PbFCl-type LaSF, (001) surface plane by ML-r2SCAN -> specific surface energy 0.52 J/m²
NdTmO₃ (Pnma) by ML-PBE0 (remark: 4f levels left out) -> predicted band-gap energy 7.14 eV
In0.125Al0.6875Ga0.1875P/Al0.875Ga0.125As0.9375P0.0625 on GaAs(001) by ML-HSE06 + spin-orbit coupling (remark: this method failed a lab check) -> valence band lineup (In₀.₁₂₅Al₀.₆₈₇₅Ga₀.₁₈₇₅P measured from Al₀.₈₇₅Ga₀.₁₂₅As₀.₉₃₇₅P₀.₀₆₂₅) -0.24 eV
bcc Mo, dilute Se dopant by ML-r2SCAN -> solution energy E_sol (elemental solute reference) 1.50 eV
Rb₃AgSb₄S₄F₈ (Cmm2) by ML-HSE06 -> ε∞ 3.89
CaNi₄Cu (P6̄m2) by ML-r2SCAN -> predicted band-gap energy 0.00 eV
CsBaSbTe₃ (P2₁/c) by ML-r2SCAN+rVV10 -> effective mass of holes 1.84 m0
Ba0.5Ca0.5Hf0.25Sn0.75O3/BaZrO3 on PrScO3(001) by an ML model of a dielectric-dependent hybrid + spin-orbit coupling (remark: this method failed a lab check) -> valence band lineup (Ba₀.₅Ca₀.₅Hf₀.₂₅Sn₀.₇₅O₃ measured from BaZrO₃) -0.28 eV